compound; symmetry; system; functional; ionization energy [eV]
K2TcN3; Cmcm; (100) surface plane; ML-r2SCAN+rVV10; 2.58
PaHfMoO6; P-31c; (0001) surface plane; ML-DFT-r2SCAN; 4.91
SrAl2GeO6; P21/c; (110) surface plane; ML-DFT-r2SCAN; 6.60
GaTe; Pnnm; (110) surface plane; ML-DFT-r2SCAN; 5.20
BaZnCoF6; C2/c; (100) surface plane; ML-r2SCAN+U; 5.58
LaFeO3; Pbcm; (100) surface plane; ML-DFT-r2SCAN; 5.10
Mn4TeSe3; I-42m; (102) surface plane; ML-DFT-r2SCAN; 5.68
BiSc3S6; Ia-3; (111) surface; ML-DFT-r2SCAN; 5.88
Rb2KCrH6; Fm-3m; (110) surface plane; ML-DFT-r2SCAN; 3.97
CuBe2TaTe4; I-42m; (102) surface; ML-r2SCAN+rVV10; 4.83
Sr2Y3Nb4BO18; Cmc21; (010) surface plane; ML-DFT-r2SCAN; 6.60
SrB2NiO5; Immm; (110) surface plane; ML-r2SCAN+U; 5.51
CsBeInAs2; Pnma; (100) surface plane; ML-r2SCAN+rVV10; 2.89
half-Heusler ZrRhBi; -; (110) surface plane; ML-DFT-r2SCAN; 4.00
KAcTe2; Fd-3m; (331) surface plane; ML-DFT-r2SCAN; 4.49
InGa3O6; P21/c; (100) surface plane; ML-DFT-r2SCAN; 7.14
Ba2Hf3O8; C2/m; (100) surface plane; ML-DFT-r2SCAN; 3.14
ScSCl; P2/m; (10-2) surface; ML-r2SCAN+rVV10; 7.02
CaGeSb2; I-42d; (110) surface plane; ML-r2SCAN+rVV10; 4.30
Tl2Pb2Ge2O7; P-3m1; (01-13) surface plane; ML-r2SCAN+D4; 5.65
Cd3TeSe2; Cc; (221) surface plane; ML-DFT-r2SCAN; 5.78
K2NaCrHF10; Pa-3; (100) surface plane; ML-DFT-r2SCAN; 8.30
Cd5TeS4; P3m1; (11-20) surface plane; ML-DFT-r2SCAN; 5.58
CsHBr2; I4/mcm; (112) surface plane; ML-DFT-r2SCAN; 6.48
BaLa2SnO5; Immm; (112) surface plane; ML-DFT-r2SCAN; 3.79
Cd3(FeO3)2; R-3c; (0001) surface plane; ML-DFT-r2SCAN; 5.02
BiIn2Se3F3; P2/c; (010) surface plane; ML-DFT-r2SCAN; 6.34
PbPd3O8; P2/m; (201) surface plane; ML-r2SCAN+rVV10; 7.04
MgAl10O16; Cm; (010) surface plane; ML-DFT-r2SCAN; 6.54
C9H13Ga; P-1; (01-1) surface plane; ML-r2SCAN+rVV10; 4.88
GeCdN2; P63mc; (10-10) surface; ML-DFT-r2SCAN; 5.06